Estimates for ideal, clean interfaces

At the ML-r²SCAN+rVV10 level, a bcc V (100)/orthorhombic Si2N2O (100) stack (remark: this method failed a lab check: work of separation) shows an interface separation energy of 3.3 J/m^2.
At the ML-r²SCAN+rVV10 level, Zr (0001) in contact with NiSi (210) (remark: this method has passed no lab check, and failed one on pairs that react) shows a work of interfacial separation per unit area of 3.8 J/m^2.
At the ML-r²SCAN+rVV10 level, Re(0001) on Si-ended V3Si(111) (A15 structure) (remark: this method has passed no lab check, and failed one on pairs that react) shows a work of interfacial separation per unit area of 4.9 J/m^2.
At the ML-r²SCAN+rVV10 level, a β-Mo2N (001)/cubic HoTe (100) stack shows an interface separation energy of 2.3 J/m^2.
At the ML-r²SCAN+rVV10 level, a fluorite-type PrH2 (111)/trigonal SrMg2As2 (0001) stack (remark: this method failed a lab check: work of separation) shows an interface separation energy of 0.8 J/m^2.
At the ML-r²SCAN+rVV10 level, Pm-3m ZrRu(100) on Pm-3n Mo3Si(100) shows an interface separation energy of 4.8 J/m^2.
At the ML-r²SCAN+rVV10 level, a L12 VRh3 (100)/rhombohedral BaTiF6 (10-10) stack (remark: this method failed a lab check: work of separation) shows an interface separation energy of 0.6 J/m^2.
According to ML-r²SCAN+rVV10, a fcc Cu (110)/tetragonal InGaSb2 (100) [zincblende (110)] stack (remark: this method failed a lab check: work of separation) has an interface separation energy of 2.1 J/m^2.
According to ML-r²SCAN+rVV10, Fm-3m PbSe(111) on Fm-3m Cs2TeCl6(111) has an interface separation energy of 0.2 J/m^2.
According to ML-r²SCAN+rVV10, Ca(001) on CaWO4(001) (scheelite structure) (remark: this method failed a lab check: a work of adhesion's change between two substrates) has a work of interfacial separation per unit area of 1.3 J/m^2.
According to ML-r²SCAN+rVV10, a tetragonal TaO2 (110)/monoclinic MoO2 (010) stack has an interface separation energy of 1.5 J/m^2.
According to ML-r²SCAN+rVV10, a ZrSi2-type HfGe2 (021)/tetragonal Bi2O2Se (103) stack (remark: this method failed a lab check: work of separation) has an interface separation energy of 1.2 J/m^2.
At the ML-r²SCAN+rVV10 level, a tetragonal ZrS (001)/orthorhombic FeP2 (101) stack (remark: this method failed a lab check: work of separation) shows an interface separation energy of 1.6 J/m^2.
At the ML-r²SCAN+rVV10 level, CuZn(110) on HfO2(001) (tetragonal zirconia structure) (remark: this method failed a lab check: a work of adhesion's change between two substrates) shows a work of interfacial separation per unit area of 0.9 J/m^2.
At the ML-r²SCAN+rVV10 level, a hexagonal MoC (10-10)/hexagonal NbN (10-12) stack shows an interface separation energy of 4.9 J/m^2.
At the ML-r²SCAN+rVV10 level, Mo (110) in contact with polar orthorhombic hafnia-type ZrO2 (100) (remark: this method failed a lab check: a work of adhesion's change between two substrates) shows a work of interfacial separation per unit area of 2.2 J/m^2.
At the ML-r²SCAN+rVV10 level, Pm-3m PdCu3(111) on Im-3m Cs(111) shows an interface separation energy of 1 J/m^2.
At the ML-r²SCAN+rVV10 level, a tetragonal Zr9S2 (001)/hexagonal Pd2Ge (10-10) stack shows an interface separation energy of 4 J/m^2.
At the ML-r²SCAN+rVV10 level, Cmcm YSi(010) on Fddd TiGe2(001) shows an interface separation energy of 2.2 J/m^2.
According to ML-r²SCAN+rVV10, Al3Sc (111) in contact with LiCl (001) (remark: this method failed a lab check: a work of adhesion's change between two substrates) has a work of interfacial separation per unit area of 0.3 J/m^2.
According to ML-r²SCAN+rVV10, P63/mmc Re(0001) on Fm-3m YB12(100) has an interface separation energy of 4.8 J/m^2.
According to ML-r²SCAN+rVV10, F-43m LiAlSi(110) on Fm-3m LiH(100) has an interface separation energy of 0.4 J/m^2.
At the ML-r²SCAN+rVV10 level, an orthorhombic V3B4 (001)/Mn5Si3-type Y5Si3 (10-10) stack shows an interface separation energy of 3.5 J/m^2.
According to ML-r²SCAN+rVV10, a perovskite GdGaO3 (001)/tetragonal CuInS2 (110) stack has an interface separation energy of 1.3 J/m^2.